# Machine-learning estimates for materials that may not exist (not simulated directly)

Within ML-r2SCAN, BaMg₆O₄ in #187 is found to have a predicted E_gap of 0.00 eV.
Within ML-r²SCAN+rVV10, monoclinic Pt₃Si (111̄)/hexagonal AgCoO₂ (0001) (remark: this method failed a lab check) is found to have a work of interfacial separation of 2.44 J m⁻².
Within ML-r²SCAN+rVV10, Cs₃Tl₂I₅ in #12 is found to have an E_form of -1.33 eV atom⁻¹.
Rb₅HoMn₂P₂Se₁₀ in #8 was studied in ML-r²SCAN+rVV10, where its hole effective mass equals 4.0 m0.
Within ML-r²SCAN+rVV10, the AuAl₂ (111)/ML MoTe₂ contact is found to have an ideal work of separation (unrelaxed) of 0.63 J m⁻².
Within ML-HSE06+SOC, InAs0.5625P0.4375/In0.5625Ga0.4375As on GaAs(001) (remark: this method failed a lab check) is found to have an electron barrier from InAs₀.₅₆₂₅P₀.₄₃₇₅ into In₀.₅₆₂₅Ga₀.₄₃₇₅As of 0.00 eV.
Within ML-r2SCAN, Li₄Mg₂GaZn in #115 is found to have an intrinsic resistivity at 300 K of 7.9 micro-ohm cm.
Within ML-r²SCAN+rVV10, 2L-WCu₂Te₄ (remark: this method failed a lab check) is found to have an interlayer separation energy of 0.338 J m⁻².